Output of a DFT surrogate (not calculations):

With ML-PBEsol, we obtain for GaO6ScTiZn (P-1) an ε(0) of 19.9.
With an ML model of the study of adsorption in HSE06+D4 (starting from r²SCAN's structures), we obtain for a (111)-oriented surface of Ca3Ge6LaSi2 (Fm-3m) a hydrogen adsorption energy E_ads at the HSE06-D4 level of -0.46 eV.
With ML-r²SCAN, quasi-harmonic to first order, we obtain for AsB6 (P4/mmm) a r2SCAN-calculated average linear thermal expansivity at T = 300 K of 3.2 ppm/°C.
Calculations on the NbS2–1L PdSe2 interface with ML-r²SCAN+rVV10 yield a rigid work of separation of 0.33 J m⁻².